{"compound": "silicon(100) (Fd-3m) covered by RbPrSe2(10-11) (R-3m), fit 3", "method": "ML-r²SCAN+rVV10", "remark": "this method failed a lab check", "work of separation [J/m²]": 0.96}
{"compound": "lanthanum tristannide (111) (Pm-3m) covered by calcium magnesium nitride (0001) (P-3m1)", "method": "ML-r²SCAN+rVV10", "remark": "this method failed a lab check", "work of separation [J/m²]": 0.95}
{"compound": "Fm-3m Al(100) on I4/mmm In(110)", "method": "ML-r²SCAN+rVV10", "remark": "this method failed a lab check", "work of separation [J/m²]": 1.28}
{"compound": "La3TaO7(100) (Cmcm) covered by hafnium monosilicide (110) (Pnma)", "method": "ML-r²SCAN+rVV10", "remark": "this method failed a lab check", "work of separation [J/m²]": 1.56}